Learned estimates of DFT results for materials that may not exist (not calculations).

crystal; space group; case; method; remark; result
InGaAs2(100) (P-4m2) [zincblende (110)] deposited on NdMg3(110) (Fm-3m); -; -; ML-r2SCAN+rVV10; this method failed a lab check; work of separation 1.93 J/m^2
YPdHg5; P4/mmm; (100) surface; ML-r2SCAN; -; work function 4.01 eV